About these data: all values are estimated by a machine-learned model of the named method and are neither calculated nor measured. Some random noise has been added.

The pair stabilization energy (energy saved by combining two neutral defects into a neutral complex) obtained with surrogate HSE06 for substitutional Sb on the Si site immediately neighbouring a single Ag interstitial in 3C-SiC is about 0.6 eV.
In surrogate r2SCAN, the interface segregation energy (lowest-energy interface site minus semiconductor bulk site) associated with the Ta3Sn/Si(111) interface with substitutional N on the Si site (remark: an idealized interface) is -3.2 eV.
For the interface segregation energy of interstitial Ti in the interfacial region of Mo2B/Si(001) (remark: an idealized interface), surrogate r2SCAN yields about -2.1 eV.
Entry for the Zr2Si (relaxed from COD 2310931)/SiGe(110) interface with B on a host lattice site (remark: an idealized interface): surrogate r2SCAN bulk-to-interface segregation energy = -1.2 eV.
The surrogate HSE06 data give the neutral complex binding energy for a defect pair in zinc-blende BAs with Bi at a site normally held by As next to C occupying one As site as 0.4 eV.
The surrogate r2SCAN value of the segregation energy per dopant atom for one In atom in place of a host Si atom sitting between the Cu (fcc) film and the Si(001) surface (remark: an idealized interface) is -0.8 eV.
Checked the surrogate HSE06 pair binding energy (neutral charge states, negative if unbound) for H occupying one N site immediately neighbouring Ta on the Ga sublattice in wurtzite GaN and got 1.1 eV.
Surrogate r2SCAN predicts the interface segregation energy for an interstitial Hf atom at the interface of Y2Au on Ge(001) (remark: an idealized interface) to be -1.24 eV.
Turning to zinc-blende ZnTe containing an interstitial Ti atom and Br at a site normally held by Te as nearest neighbours, the surrogate HSE06 neutral complex binding energy amounts to 0.38 eV.
[surrogate r2SCAN] The segregation energy (final minus initial energy as the dopant leaves the semiconductor interior for the best interface site) for the O_i defect at the buried interface of PtGe2 (CaCl2 type)-covered Si(110) (remark: an idealized interface) is about -0.4 eV.
For Cu at a site normally held by Mg next to Sb occupying one O site in rock-salt MgO, the surrogate HSE06 pair binding energy (neutral charge states, negative if unbound) is 1.68 eV.
System: the complex formed when interstitial Cr joins a vacancy decorated with four Al on adjacent substitutional sites in Ge (Fd-3m) (remark: all defects neutral); functional: surrogate HSE06; binding energy of the added interstitial: about 2.54 eV.
With the surrogate HSE06 functional, the binding energy (separated minus paired, all defects neutral) for S on the O sublattice directly beside Li at a site normally held by Si in Si2N2O works out to 2.56 eV.
With the surrogate HSE06 functional, the neutral binding energy (referenced to the two isolated neutral defects, positive if pairing is favoured) for interstitial Zn and one H atom in place of a host As atom on neighbouring sites in zinc-blende AlAs works out to 2.8 eV.
The surrogate HSE06 number for the binding energy of the added interstitial of the defect in silicon made by adding the F interstitial to a vacancy whose nearest neighbours include two C (remark: all defects neutral) is about 3.0 eV.
We report the surrogate r2SCAN+rVV10 interfacial work of separation for Ag(001) in contact with quartz-type SiO2(0001) across an interface containing Cl at a coverage of 0.83 ML (remark: this method failed a lab check: a work of adhesion's change between two substrates) as 0.3 J/m².
Our surrogate r2SCAN estimate of the work of adhesion (energy per area to part the interface into relaxed surfaces, leaving the impurity where the energy is lower) for the Cu(111)/In2O3(0001) (corundum structure) boundary decorated with 5.1 Cr atoms per square nanometre (remark: not checked against measurements) is 1.8 J/m².
